Estimates, from a fitted model

# ML-estimated room-temperature thermal conductivity [W/(m K)]; ML-estimated atomic volume Ω [Å³ per atom]; ML-estimated Debye temperature θ_D [K]; ML-estimated heat of formation [eV/atom]
SbNiO is 28.9, 13.99, 335, -0.8
Rb$_5$SiP$_3$ is 0.84, 32.6, 167, -0.56
Ag3BiSe3 is 0.241, 24.1, 127, -0.20
LiAl$_{0.06}$Fe$_{0.94}$Si$_2$O$_6$ is 5.7, 10.43, 648, -2.7
LiSn$_3$BiS$_5$ is 0.72, 23.6, 216, -0.59
LiBi$_{0.6}$Dy$_{0.4}$F$_4$ is 1.11, 12.69, 322, -3.1
ScAlSe5 is 1.09, 24.9, 220, -1.1
Na$_2$ZrTeO$_6$ is 3.73, 11.91, 577, -2.3
SrLiI3 is 0.50, 35.3, 147, -1.7
ZrNaSb is 5.2, 24.9, 232, -0.67
Zn$_{0.8}$Be$_{0.2}$S is 6.1, 18.58, 379, -1.1
RbY(WO$_4$)$_2$ is 2.81, 13.50, 315, -2.7
Zn0.87Fe0.13S (space group P63mc) is 4.11, 19.65, 330, -1.0
ZnCeRbS3 (space group Cmcm) is 1.23, 27.0, 224, -1.8
SrMoSe$_4$ is 1.49, 28.1, 177, -0.9
BaHfAg$_2$S$_4$ is 0.58, 24.0, 178, -1.3